| Formula | Space group | Functional | Hole-polaron mass m_pol [m₀] |
|---|---|---|---|
| monoclinic Ca3Ag6Se2S4 | P21/c | ML-r²SCAN+rVV10 and r²SCAN | 0.97 |
| hexagonal LaHBr2 | P63/mmc | ML-r²SCAN+rVV10 and r²SCAN | 4.1 |
| monoclinic Nb2Mo3O14 | Pm | ML-r2SCAN meta-GGA | 9.3 |
| orthorhombic ZrSnTe4 | Cmc21 | ML-r²SCAN+rVV10 and r²SCAN | 0.42 |